compound, symmetry, functional, coefficient of direct absorption for 589 nm light [per μm]
monoclinic Na2Li4Np3Pa3N12, No. 5, ML-r2SCAN shifted to the HSE06 gap, 0.7